{"formula": "Mg3Zn2Cd7B3", "sg": "Ama2", "xc": "ML-r²SCAN", "Drude plasma frequency [eV]": 4.80}
{"formula": "bilayer CdSTe3", "xc": "ML-r2SCAN+rVV10", "remark": "this method failed a lab check", "reversible work of separation per unit interface area [J/m^2]": 0.348}